Every entry in this file is a machine-learned estimate of what the listed functional would return, not a calculated or measured result. Some random noise has been added.

For a complex of the P_W substitutional defect and sodium on the W sublattice at nearest-neighbour separation in single-layer WSe2, the pair dissociation energy (energy needed to split the neutral pair into isolated neutral defects) at the surrogate HSE06 level of theory is 1.2 eV.
Going by surrogate HSE06, the binding energy Eb (neutral defects, positive means attraction) for a pair made of bismuth on the phosphorus site and oxygen on the phosphorus site (Bi_{P}–O_{P}) in 3C-GaP should be 0.3 eV.
In the surrogate HSE06 description of an Ag–Mo defect pair (Ag_i–Mo_i) in sinoite (Si2N2O), the binding energy of the complex (energy cost of separating the pair) for neutral defects is 0.8 eV.
According to surrogate HSE06, the binding energy of the complex (isolated defects minus complex) for neutral defects for a Hf interstitial defect next to a Mo interstitial defect in theta-Al$_{2}$O$_{3}$ equals 1.5 eV.
In the surrogate HSE06 description of a nearest-neighbor Co_{i}–W_{i} pair in anatase (TiO2), the binding energy (positive if they attract) (between neutral defects) is 0.0 eV.
Going by surrogate HSE06, the complex binding energy (energy released on pairing) for neutral pair from neutral constituents for a Ga-for-Be substitution adjacent to interstitial Fe in bromellite (BeO) should be about 0.4 eV.
[surrogate HSE06] The E$_b$ (positive if bound) for neutral pair from neutral constituents for a pair made of an interstitial platinum atom and a vacancy on the gallium sublattice ($\mathrm{Pt_{i}}$–$\mathrm{V_{Ga}}$) in wurtzite gallium mononitride is 7.7 eV.
This section concerns a Zr dopant on an Y site paired with a Nb interstitial in cubic yttrium oxide, whose association energy for neutral defects (positive means attraction) in surrogate HSE06 is 0.70 eV.
Here the complex binding energy (neutral pair from neutral constituents, > 0 is attractive) for an Au–Cu defect pair (Au_i–Cu_i) in quartz-type GeO2 is given by surrogate HSE06 as 2.45 eV.
